1. Au₆Pt₄Ru₅La₂₀ (No. 193): ML-r2SCAN meta-GGA g(EF) 0.73 per eV per atom